Calculated results with some random noise added

According to approximate HSE06, Al on Hf's site next to Si on Hf's site in monoclinic HfO2 (remark: some electrons of Al_Hf–Si_Hf(-3) may be the host's own) has a transition level for -1/-3 relative to the VBM of 4.99 eV.
At the approximate HSE06 level, substitutional C on the O site paired with the In-on-Ga substitution at nearest-neighbour distance in β-Ga2O3 shows an energy of the -1/-2 transition above the valence band top of 3.73 eV.
At the approximate HSE06 level, a complex of a P_C substitution and Si at a C site in 4H-SiC shows a transition level for +2/+1 relative to the VBM of 0.25 eV.